These calculated values have been blurred a little, so none is exact

formula; system; theory; ε(+3/+1) − E_V [eV]
4H-SiC; Al_Si-C_i complex; approximate HSE06; 0.04